Machine-learning estimates, not calculations

Within surrogate HSE06, the Ti_Ga substitutional defect next to the Mo_Ga substitutional defect in wurtzite GaN (remark: shallow levels aren't counted) is found to have a transition level above valence band (+3/+2) of 1.04 eV.
Within ML-predicted HSE06, the La_Ga substitutional defect next to an interstitial F atom in β-Ga2O3 (C2/m) is found to have a pair binding energy for a Fermi level at the conduction band's bottom of 0.74 eV.
The Ag_Hf-F_i pair in HfO2 (Pca21) was studied in estimated HSE06 (remark: shallow levels aren't counted), where its thermodynamic charge transition level (-2/-4) from the valence band equals 2.24 eV.
Within ML-r2SCAN, mobile interstitial Ru [+2] in tetragonal ZrO2 is found to have a migration barrier of 2.89 eV.
A Cu_i interstitial paired with interstitial N in diamond cubic Si was studied in ML-HSE06, where its binding energy for Cu_i(+1) + N_i(-1) → Cu_i–N_i(0) equals 1.48 eV.
Within surrogate HSE06, Zn on the Si site beside Se on the C site in 4H-SiC (P63mc) is found to have a neutral complex dissociation energy of 6.31 eV.
Within estimated HSE06, migration of interstitial Pd in GaP (F-43m) (zinc-blende, charge 0) is found to have a migration barrier of 0.43 eV.
Zn-site Sb with an adjacent Zn vacancy, q = -2 in ZnSe (zinc-blende) was studied in ML-predicted HSE06, where its migration barrier equals 1.5 eV.
Interstitial Li carrying total charge +1 in zinc-blende ZnS was studied in ML-r2SCAN, where its migration barrier equals 0.58 eV.
Within estimated HSE06, the Sr-on-Si substitution adjacent to one Mg atom in place of a host Si atom in β-Si3N4 (remark: shallow levels aren't counted) is found to have a thermodynamic charge transition level (+1/0) from the valence band of 0.82 eV.
Within surrogate r2SCAN, Ta-site O with an adjacent Ta vacancy in Ta (bcc) is found to have a migration barrier of 1.05 eV.
Br substituting As and migrating via a As vacancy in charge state +3 in GaAs (zinc-blende) was studied in ML-estimated HSE06, where its diffusion barrier equals 2.43 eV.
A complex of As replacing a Si atom and Mg at a Ge site in SiGe, ordered as zinc blende (the real alloy is random) was studied in ML-HSE06, where its binding energy for As_Si(+1) + Mg_Ge(-2) → As_Si–Mg_Ge(-1) equals 1.2 eV.
Within surrogate HSE06, Mg on Zn's site next to interstitial Fe in crystalline InGaZnO4, with Ga and Zn ordered in rows is found to have a binding energy (positive if they attract) (Fermi level at mid-gap) of 0.04 eV.
The Y vacancy paired with the Mn interstitial at nearest-neighbour distance in bixbyite Y2O3 was studied in surrogate HSE06, where its binding energy evaluated at mid-gap equals 3.51 eV.
Within ML-predicted HSE06, the Fe_Al-K_i pair in wurtzite AlN (P63mc) is found to have a binding energy (positive if they attract) (Fermi level at the valence band's top) of -0.21 eV.
Within ML-HSE06, the Ta_B substitutional defect immediately neighbouring F at an interstitial site in cubic BN is found to have a binding energy with pair and constituents neutral of 4.86 eV.
Within ML-r2SCAN, Re substituting W and migrating via a W vacancy in bcc W is found to have a kinetic barrier to long-range diffusion of 2.09 eV.
The Fe_Si-V_Si pair in alpha-quartz SiO2 was studied in surrogate HSE06 (remark: shallow levels aren't counted), where its +1/0 level below the conduction band minimum equals 6.68 eV.
Within ML-predicted HSE06, Se on the O site beside In in place of one Sc atom in bixbyite Sc2O3 (remark: shallow levels aren't counted) is found to have a transition level above valence band (+2/0) of 1.6 eV.
Within ML-estimated HSE06, the first-neighbour pair formed by C on the In sublattice and Be occupying one In site in bixbyite In2O3 (Ia-3) (remark: shallow levels aren't counted) is found to have a transition level for +3/+2 relative to the VBM of 0.23 eV.
Interstitial Se, q = +2 in C (Fd-3m) (diamond-cubic) was studied in ML-r2SCAN, where its energy barrier for diffusion (excluding formation) equals 5 eV.
P on the Al sublattice paired with a single C atom replacing O at nearest-neighbour distance in α-Al2O3 was studied in ML-estimated HSE06, where its pair binding energy at total charge +1 equals 3 eV.
Within ML-predicted HSE06, Mo on In's site next to S on P's site in zinc-blende InP is found to have a binding energy, neutral complex from neutral partners of 0.77 eV.